Estimates for ideal, clean interfaces

zinc-blende BN(110)/BaO2H2(001) by ML-r2SCAN+rVV10 → work per unit area to separate the interface into two free surfaces 0.48 J/m2
Ta(110) on MoO3(100) (molybdite structure) by ML-r2SCAN+rVV10 (remark: this method failed a lab check: a work of adhesion's change between two substrates) → reversible work per unit area to separate the interface into two free surfaces 3.43 J/m2
Sr3Sn2O7(100)/CaNb2O4(100) by ML-r2SCAN+rVV10 → work per unit area to separate the interface into two free surfaces 1.04 J/m2
Fm-3m Ir2P(110) on Im-3m Fe(110) by ML-r2SCAN+rVV10 → work per unit area to separate the interface into two free surfaces 4.82 J/m2
LiBr(100)/InAs(100) by ML-r2SCAN+rVV10 → work per unit area to separate the interface into two free surfaces 0.27 J/m2
Hf(10-10)/ZrRu(100) by ML-r2SCAN+rVV10 → work per unit area to separate the interface into two free surfaces 5.58 J/m2
Y2Ge2O7(001)/InSb(110) by ML-r2SCAN+rVV10 → work per unit area to separate the interface into two free surfaces 0.77 J/m2
NbSe2(0001)/Xe(110) by ML-r2SCAN+rVV10 (remark: this method failed a lab check: work of separation) → work per unit area to separate the interface into two free surfaces 0.16 J/m2
GaSb(100)/MgO(100) by ML-r2SCAN+rVV10 → work per unit area to separate the interface into two free surfaces 0.62 J/m2
P42/mnm ZnSb2O6(100) on P3221 SiO2(01-11) by ML-r2SCAN+rVV10 → work per unit area to separate the interface into two free surfaces 1.78 J/m2
Hf(0001)/Ba2NF(10-14) by ML-r2SCAN+rVV10 (remark: this method failed a lab check: work of separation) → work per unit area to separate the interface into two free surfaces 1.68 J/m2
Re(0001)/hexagonal ZnS(0001)A [4H polytype] by ML-r2SCAN+rVV10 (remark: this method failed a lab check: work of separation) → work per unit area to separate the interface into two free surfaces 2.07 J/m2